Machine-learning estimates, not calculations

Calculations on a complex of an O-site vacancy and a substitutional B impurity at the Al site in α-Al2O3 with surrogate HSE yield a binding energy (positive if they attract) (Fermi level at mid-gap) of 0.82 eV. Calculations on a complex of a substitutional F impurity at the O site and a substitutional Be impurity at the Ti site in rutile (TiO2) with estimated HSE yield a binding energy (positive if they attract) (between neutral defects) of 2.68 eV. With estimated HSE, we obtain for a complex of a substitutional Mg impurity at the Sc site and a substitutional Ge impurity at the Sc site in cubic Sc2O3 a binding energy (positive if they attract) (between neutral defects) of 4.32 eV. Calculations on a complex of a H interstitial defect and a substitutional Cl impurity at the N site in wurtzite GaN with estimated HSE yield a binding energy (positive if they attract) (between neutral defects) of 2.13 eV. Calculations on a complex of a Be interstitial defect and a substitutional Se impurity at the S site in molybdenite (MoS2) (No. 194) with ML-predicted HSE yield a binding energy (positive if they attract) (Se_S(0) + Be_i(+1) → Se_S–Be_i(+1)) of -0.05 eV. With estimated HSE, we obtain for Sn on Si's site next to a vacancy of Si in α-quartz SiO2 (P3221) a binding energy (positive if they attract) (Sn_Si(0) + v_Si(0) + h⁺ → Sn_Si–v_Si(+1)) of 2.55 eV. With ML-estimated HSE, we obtain for Ag on Hf's site next to W on Hf's site in monoclinic HfO2 (P21/c) a binding energy (positive if they attract) (Fermi level at the conduction band's bottom) of -0.78 eV. Calculations on a complex of a substitutional Lu impurity at the In site and a substitutional Ge impurity at the Ga site in InGaZnO4 (No. 10) (ordered mixed crystal) with ML-estimated HSE yield a binding energy (positive if they attract) (between neutral defects) of 0.03 eV. With ML-HSE, we obtain for a complex of a substitutional Si impurity at the Ga site and a substitutional C impurity at the Ga site in beta-Ga2O3 (No. 12) a binding energy (positive if they attract) (C_Ga(+2) + Si_Ga(+1) → C_Ga–Si_Ga(+3)) of -0.17 eV. With surrogate HSE, we obtain for a complex of a substitutional Mg impurity at the Si site and a substitutional In impurity at the Si site in 4H-SiC a binding energy (positive if they attract) (Fermi level at mid-gap) of -0.7 eV. With surrogate HSE, we obtain for Ca on Y's site next to Se on O's site in cubic Y2O3 (Ia-3) a binding energy (positive if they attract) (Fermi level at mid-gap) of 0.29 eV. With surrogate HSE, we obtain for a complex of a substitutional Ti impurity at the Zn site and a substitutional Ga impurity at the Zn site in zinc-blende ZnTe a binding energy (positive if they attract) (Ga_Zn(+1) + Ti_Zn(0) → Ga_Zn–Ti_Zn(+1)) of 0.16 eV. Calculations on Ge on Zn's site next to interstitial Cu in zinc-blende ZnSe (F-43m) with estimated HSE yield a binding energy (positive if they attract) (Fermi level at the conduction band's bottom) of 0.45 eV. Calculations on a complex of an O self-interstitial and a substitutional C impurity at the La site in hexagonal La2O3 (No. 164) with ML-HSE yield a binding energy (positive if they attract) (between neutral defects) of 2.8 eV. Calculations on a complex of a H interstitial defect and a substitutional C impurity at the Ga site in ZB GaAs with ML-estimated HSE yield a binding energy (positive if they attract) (C_Ga(+1) + H_i(-1) → C_Ga–H_i(0)) of 2.06 eV. Calculations on C on O's site next to interstitial Ni in rhombohedral LaAlO3 (R-3c) with ML-HSE yield a binding energy (positive if they attract) (between neutral defects) of 2.05 eV. Calculations on a complex of a H interstitial defect and a substitutional Cu impurity at the Cd site in zinc-blende CdTe (No. 216) with estimated HSE yield a binding energy (positive if they attract) (Cu_Cd(-1) + H_i(+1) → Cu_Cd–H_i(0)) of 0.74 eV. Calculations on Sb on Cu's site next to interstitial Cu in Cu2O (Pn-3m) with estimated HSE yield a binding energy (positive if they attract) (between neutral defects) of 0.75 eV. With surrogate HSE, we obtain for C on B's site next to Mo on B's site in BN (F-43m) a binding energy (positive if they attract) (C_B(+1) + Mo_B(0) → C_B–Mo_B(+1)) of 0.58 eV. Calculations on a complex of a substitutional Ga impurity at the O site and a substitutional Br impurity at the O site in bixbyite In2O3 (No. 206) with ML-predicted HSE yield a binding energy (positive if they attract) (Fermi level at the conduction band's bottom) of 0.86 eV. Calculations on La on Hf's site next to Si on O's site in HfZrO4 (Pc) (an ordered alloy) with estimated HSE yield a binding energy (positive if they attract) (La_Hf(-1) + Si_O(+4) → La_Hf–Si_O(+3)) of 1.12 eV. Calculations on a complex of a substitutional Sb impurity at the Al site and a substitutional Mn impurity at the Al site in wurtzite AlN with ML-estimated HSE yield a binding energy (positive if they attract) (Mn_Al(-1) + Sb_Al(+2) → Mn_Al–Sb_Al(+1)) of 1.18 eV. With ML-HSE, we obtain for C on S's site next to Nb on Zn's site in zinc-blende ZnS (F-43m) a binding energy (positive if they attract) (C_S(0) + Nb_Zn(+1) → C_S–Nb_Zn(+1)) of 0.49 eV. Calculations on interstitial Cr next to interstitial Li in diamond cubic Si (Fd-3m) with surrogate HSE yield a binding energy (positive if they attract) (Cr_i(0) + Li_i(+1) → Cr_i–Li_i(+1)) of 0.34 eV. Calculations on a complex of a substitutional P impurity at the Si site and a substitutional Be impurity at the Si site in beta-Si3N4 with ML-HSE yield a binding energy (positive if they attract) (Be_Si(-2) + P_Si(+1) → Be_Si–P_Si(-1)) of 1.48 eV. With ML-estimated HSE, we obtain for interstitial Cu next to interstitial K in MgO (Fm-3m) a binding energy (positive if they attract) (Cu_i(+3) + K_i(+1) → Cu_i–K_i(+4)) of -1.01 eV. Calculations on a complex of a substitutional Re impurity at the Zn site and a substitutional Br impurity at the O site in wurtzite ZnO (No. 186) with ML-estimated HSE yield a binding energy (positive if they attract) (Br_O(+1) + Re_Zn(+1) + e⁻ → Br_O–Re_Zn(+1)) of -0.54 eV. With ML-HSE, we obtain for Sc on Hf's site next to a vacancy of Hf in HfSiO4 (I41/amd) a binding energy (positive if they attract) (Fermi level at mid-gap) of -1.23 eV. With ML-estimated HSE, we obtain for a complex of a substitutional Mn impurity at the Sn site and a substitutional Hf impurity at the Sn site in tetragonal rutile SnO2 a binding energy (positive if they attract) (Hf_Sn(0) + Mn_Sn(+2) → Hf_Sn–Mn_Sn(+2)) of 0.21 eV. With ML-estimated HSE, we obtain for a complex of substitutional Ti and substitutional As in C (No. 227) a binding energy (positive if they attract) (Fermi level at the conduction band's bottom) of 2.04 eV. Calculations on a complex of substitutional Mg and substitutional B in alpha-Ge with ML-HSE yield a binding energy (positive if they attract) (between neutral defects) of -0.39 eV. Calculations on a complex of a Be-site vacancy and a substitutional Hf impurity at the Be site in wurtzite BeO with estimated HSE yield a binding energy (positive if they attract) (Hf_Be(+2) + v_Be(-2) → Hf_Be–v_Be(0)) of 3.07 eV.